Mo-doped hcp-Co at 600 K by ML-DFT (r2SCAN) => free energy of segregation to grain boundaries -0.25 eV
C₂₄H₄₀N₂Si₂ (space group P1̄) by ML-DFT (r2SCAN) => formation energy -0.11 eV/atom
Rh₃Au/Al₂O₃ by ML-DFT (r2SCAN) (remark: a learned potential made the glass; this method failed a lab check) => effective work function 4.93 eV
Th5OsTe4 (space group P4/m), (121) surface by ML-DFT (r2SCAN) => adsorption energy of F by r2SCAN -2.67 eV
Li2Cu2Zr3Te8 (space group C2/m) by ML-DFT (r2SCAN) => mean electron effective mass 0.57 m_e
CsRbSr2As2 (space group P4mm), As vacancy by ML-r2SCAN with HSE06 band edges (remark: further charges may be stable) => transition level above valence band (0/-1) 2.06 eV
Ba₃Zn₄Hf₄B₄O₂₁ (space group Pc) by ML-DFT (r2SCAN) (remark: without LO-TO splitting) => highest zone-center phonon frequency 1180 cm-1
Y2Ir3Si5 (space group Ibam), (101) surface by ML-DFT (r2SCAN) => surface energy 1.57 J/m2
GdWN₃ (space group P2₁/m), vacant Gd site (Va_Gd) by ML-r2SCAN with HSE06 band edges (remark: further charges may be stable) => transition level above valence band (+1/0) 1.06 eV
Ga (010)–LiYF₄ (112) (scheelite structure) interface by ML-r2SCAN+rVV10 (remark: this method failed a lab check) => work of separation 0.32 J/m²
PtGe₂ contact to ZnO (101̄0) by ML-DFT (r2SCAN) => interface energy 1.05 J/m²
Sr₂Y₂Bi₂P (space group P1) by ML-r2SCAN+rVV10 => formation energy -1.19 eV/atom
amorphous Mo62Hf14Cu14Bi10 oxide by ML-r2SCAN+rVV10 (remark: a learned potential made the glass) => formation energy -2.34 eV/atom
Ta3WRu2 (space group Imma), (101) surface by ML-DFT (r2SCAN) => work function 4.01 eV
CsKSb (space group Pnma) by ML-DFT (r2SCAN) => electronic permittivity by r2SCAN 6.28
FeCuSn (space group P4/nmm) by ML-DFT (r2SCAN) => formation energy 0.11 eV/atom
InSe (0001) (P6₃/mmc)/Ni₃N (0001) (P6₃22) interface by ML-r2SCAN+rVV10 (remark: this method failed a lab check) => work of separation 1.35 J/m²
IrSiAsP (space group P2₁) by ML-DFT (r2SCAN) => estimated band gap 0.76 eV
In (101)–La-terminated La₂SiO₅ (010) (X1 oxyorthosilicate structure) interface by ML-r2SCAN+rVV10 (remark: this method failed a lab check) => work of separation 0.62 J/m²
BaTiO₃/Pb₀.₅Ba₀.₅SnO₃ heterostructure, pseudomorphic on NaSbO₃(001) by an ML model of a dielectric-dependent hybrid with spin–orbit coupling (remark: this method failed a lab check) => hole barrier from the first layer into the second 0.08 eV
Nb₃Au (100) (Pm3̄n)/GaAs (100) (F4̄3m) interface by ML-r2SCAN+rVV10 (remark: this method failed a lab check) => work of separation 3.17 J/m²
Sn (space group Fd-3m), dilute Mn solute by ML-DFT (r2SCAN) => heat of solution from its element 1.18 eV
MgCoIr₄ (space group Pmma) by ML-DFT (r2SCAN) => mean linear thermal expansion at 300 K 8.2 ppm/K
HMo2(VO4)3 (space group Cm), (001) surface by ML-RPBE => adsorption energy of H by RPBE -0.44 eV